Learned estimates of DFT results for possibly hypothetical materials (not calculations).

- MgSiO3 [P2_1/c], O interstitial (O_i): ML-r²SCAN with HSE06 band edges (remark: further charges may be stable) transition level above valence band (0/-1) 3.2 eV
- NaPO3 [P-1], N on O's site: ML-HSE06 (remark: further charges may be stable) transition level above valence band (0/-1) 2.5 eV